Formula & Symmetry & Theory & Static dielectric constant κ \\
\hline
BaIn4Se7 & Pc & ML-r2SCAN and r2SCAN+rVV10 & 14.1 \\